A fitted model's guesses for known or invented materials (not calculations)

Q: What does ML-DD-RSH-CAM give for O vacancy in Y3TmO6 (Ia-3) (remark: further charges may be stable; 4f levels left out)?
A: The E$_{CBM}$ - E(0/−) is 0.5 eV.